According to ML-r2SCAN+SOC, Cu2HgCl4 (I-42m) has a r2SCAN gap with the coupling of 0.48 eV. At the ML-r²SCAN level, In2CO5 (Cmcm) shows a mean sound speed of 3.40 km/s. According to ML-r²SCAN, Ca4Cu4AgPt (Cm) has an elastic constant (C13) of 38 GPa. At the ML-r²SCAN level, LaInTi2Sb2O12 (P312) shows an estimated least direct gap slope with log volume of -2.61 eV.